These calculated values have been blurred a little, so none is exact

| Formula | Symmetry | System | Method | Remark | Result |
|---|---|---|---|---|---|
| ferroelectric orthorhombic hafnium oxide | - | Mg_Hf-C_O complex | approximate hybrid DFT (HSE06) | C_O–Mg_Hf(-2) has rearranged away from the named sites; the host may rearrange around C_O–Mg_Hf(-2) | transition level ε(2−/4−) measured from the VBM 4.3 eV |
| bixbyite indium oxide | #206 | N_O-Al_In complex | approximate hybrid DFT (HSE06) | the host may rearrange around Al_In–N_O(+3) | transition level ε(3+/2+) measured from the VBM 1.4 eV |
| IGZO (InGaZnO4) | #10 | V_Zn-N_O complex, an ordered alloy | approximate hybrid DFT (HSE06) | the host may rearrange around N_O–v_Zn(+1); N_O–v_Zn can rearrange into a lower defect | transition level ε(+/2−) measured down from the CBM 1.05 eV |
| α-alumina | - | Si_Al-La_Al complex | approximate hybrid DFT (HSE06) | - | complex binding energy for La_Al⁺ + Si_Al⁺ ⇌ (La_Al-Si_Al)²⁺ (positive means attraction) -0.34 eV |
| monoclinic zirconia | #14 | V_O-Ta_Zr complex | approximate hybrid DFT (HSE06) | - | transition level ε(+/0) measured down from the CBM 0.94 eV |
| zirconium silicate (ZrSiO4) | #141 | Mn hopping between interstitial positions, zircon-type, net charge 0, unpaired electrons: 3 | approximate hybrid DFT (HSE06) | - | Em along [0 0 1] 0.04 eV |
| wurtzite gallium nitride | #186 | V_Ga-Mg_Ga complex | approximate hybrid DFT (HSE06) | Mg_Ga–v_Ga(-4) may not be converged; Mg_Ga–v_Ga can rearrange into a lower defect | transition level ε(3−/4−) measured from the VBM 2.75 eV |
| HfSiO4 | I41/amd | Ti on Hf's site next to a vacancy of O | approximate hybrid DFT (HSE06) | - | complex binding energy for Ti_Hf⁰ + V_O⁺ ⇌ (Ti_Hf-V_O)⁺ (positive means attraction) 0.92 eV |